Estimated by a model fitted to DFT

ML-predicted r2SCAN+rVV10 run on P63/mmc AuSn(0001) on I4/mmm TiAl3(112) finished: work of interfacial separation = 2.53 J m-2
ML-predicted r2SCAN+rVV10 run on Ni₃Sn₄(001) on a NiSi(111) substrate finished: work of interfacial separation = 2.8 J m-2
ML-predicted r2SCAN+rVV10 run on Cd(0001)/ZrSi(111) (FeB structure) (remark: this method has passed no lab check, and failed one on pairs that react) finished: work of separation (WoS) = 1.59 J m-2
ML-predicted r2SCAN+rVV10 run on NiAl(110) on a LaNi₂(100) substrate finished: work of interfacial separation = 2.94 J m-2
ML-predicted r2SCAN+rVV10 run on Cu₃Sn(001) on a Mo₂N(001) substrate finished: work of interfacial separation = 2.53 J m-2
ML-predicted r2SCAN+rVV10 run on Zr₃O(0001) on a Pd₂Si(11-21) substrate finished: work of interfacial separation = 3.93 J m-2
ML-predicted r2SCAN+rVV10 run on Fm-3m Pd(111) on Fm-3m Co2MnSn(110) finished: work of interfacial separation = 4.07 J m-2
ML-predicted r2SCAN+rVV10 run on Y₃Ge₅(011) on a PrHg(100) substrate finished: work of interfacial separation = 2.21 J m-2
ML-predicted r2SCAN+rVV10 run on NiAl(110) on CaCO3(10−14) (calcite structure) (remark: this method failed a lab check: a work of adhesion's change between two substrates) finished: work of separation (WoS) = 0.64 J m-2
ML-predicted r2SCAN+rVV10 run on YGe₃(021) on a PaIr₃(110) substrate finished: work of interfacial separation = 3.93 J m-2
ML-predicted r2SCAN+rVV10 run on CuAl₂(101) on an Al(111) substrate finished: work of interfacial separation = 2.08 J m-2
ML-predicted r2SCAN+rVV10 run on ZrTe₃(001) on a Hf₅Al₃N(10-11) substrate finished: work of interfacial separation = 1.84 J m-2
ML-predicted r2SCAN+rVV10 run on P6/mmm NbB2(10-11) on Fm-3m NaCl(110) (remark: this method failed a lab check: work of separation) finished: work of interfacial separation = 0.52 J m-2
ML-predicted r2SCAN+rVV10 run on Pm-3m LaPb3(111) on P-3m1 HfTe2(0001) finished: work of interfacial separation = 0.55 J m-2
ML-predicted r2SCAN+rVV10 run on Ir(111)/Sn-ended Zr₂SnC(0001) (211 MAX structure) (remark: this method has passed no lab check, and failed one on pairs that react) finished: work of separation (WoS) = 3.81 J m-2
ML-predicted r2SCAN+rVV10 run on Pmmn RuB2(100) on P63/mmc Mg(0001) finished: work of interfacial separation = 2.38 J m-2